Values estimated by a neural network for materials that may not exist.

## La₅OS₄ [Immm, orthorhombic]
ML-DFT-r2SCAN results
dielectric loss factor ε″ at 633 nm wavelength: 2.0

## Ag₂Cu₉Sb [P4/mmm, tetragonal]
ML-DFT-r2SCAN results
dielectric loss factor ε″ at 633 nm wavelength: 10.2

## Ag₂GaIn₃Y [Pnma, orthorhombic]
ML-DFT-r2SCAN results
dielectric loss factor ε″ at 633 nm wavelength: 29.4

## ordered Zr₀.₂Ti₀.₈Rh [P4/mmm, tetragonal]
ML-DFT-r2SCAN results
dielectric loss factor ε″ at 633 nm wavelength: 18.4